ML-r²SCAN+U and HSE06 predicts that monoclinic Ni<sub>2</sub>FeTaO<sub>6</sub> (space group Pm, #6) has a maximum harvesting FOM (e<sub>31</sub>,f)²/(ε_0ε_r) of 9.38 GPa. ML-DFT (r2SCAN) gives orthorhombic Ca<sub>3</sub>YInF<sub>10</sub> (space group Pca2<sub>1</sub>, #29) a maximum harvesting FOM (e<sub>31</sub>,f)²/(ε_0ε_r) of 1.97 GPa. ML-r²SCAN and HSE06 predicts that monoclinic Ga<sub>3</sub>La<sub>13</sub>O<sub>24</sub> (space group C2, #5) has a maximum harvesting FOM (e<sub>31</sub>,f)²/(ε_0ε_r) of 0.44 GPa. ML-DFT (r2SCAN) predicts that tetragonal Na<sub>4</sub>GeS<sub>4</sub> (space group P-42<sub>1</sub>c, #114) has a maximum harvesting FOM (e<sub>31</sub>,f)²/(ε_0ε_r) of 0.89 GPa.